Machine-learning estimates (not calculations)

With ML-DFT (r2SCAN), we obtain for SrPd2Si2 (space group I4/mmm) a resistivity × MFP, worst axis of 12.5 ×10⁻¹⁶ Ω m².

With ML-DFT (r2SCAN), we obtain for RhTa3S6 (space group P6322) a resistivity × MFP, worst axis of 66 ×10⁻¹⁶ Ω m².

Calculations on HfCrPt₂Pd (space group No. 119) with ML-DFT (r2SCAN) yield a resistivity × MFP, worst axis of 25.9 ×10⁻¹⁶ Ω m².

With ML-DFT (r2SCAN), we obtain for Ca₃Pd₃Al (space group No. 63) a resistivity × MFP, worst axis of 29.4 ×10⁻¹⁶ Ω m².

With ML-DFT (r2SCAN), we obtain for Ti₆CuSi (space group No. 123) a resistivity × MFP, worst axis of 21.9 ×10⁻¹⁶ Ω m².

With ML-DFT (r2SCAN), we obtain for Sc₃Ti₄Ge₂N₁₀ (space group No. 2) a resistivity × MFP, worst axis of 70 ×10⁻¹⁶ Ω m².

Calculations on LuVGe2 (space group Cmcm) with ML-DFT (r2SCAN) yield a resistivity × MFP, worst axis of 48.6 ×10⁻¹⁶ Ω m².

With ML-DFT (r2SCAN), we obtain for Sr₃La₃Ag₃Sn₈ (space group No. 187) a resistivity × MFP, worst axis of 172 ×10⁻¹⁶ Ω m².

With ML-r2SCAN+rVV10, we obtain for TlAgS₂ (space group No. 166) a resistivity × MFP, worst axis of 69 ×10⁻¹⁶ Ω m².

Calculations on Y6ZnO2 (space group R3m) with ML-DFT (r2SCAN) yield a resistivity × MFP, worst axis of 81 ×10⁻¹⁶ Ω m².

With ML-DFT (r2SCAN), we obtain for ScZr₂Cu₃ (space group No. 123) a resistivity × MFP, worst axis of 20.2 ×10⁻¹⁶ Ω m².

With ML-DFT (r2SCAN), we obtain for Ga₆Ni₅Pd (space group No. 65) a resistivity × MFP, worst axis of 9.2 ×10⁻¹⁶ Ω m².

Calculations on SnFe₂Ga (space group No. 123) with ML-DFT (r2SCAN) yield a resistivity × MFP, worst axis of 17.0 ×10⁻¹⁶ Ω m².

Calculations on Ti₂WTc (space group No. 29) with ML-DFT (r2SCAN) yield a resistivity × MFP, worst axis of 14.9 ×10⁻¹⁶ Ω m².

With ML-DFT (r2SCAN), we obtain for CuCoPdS₄ (space group No. 74) a resistivity × MFP, worst axis of 400 ×10⁻¹⁶ Ω m².

Calculations on Sc₂NH₂ (space group No. 164) with ML-DFT (r2SCAN) yield a resistivity × MFP, worst axis of 31.4 ×10⁻¹⁶ Ω m².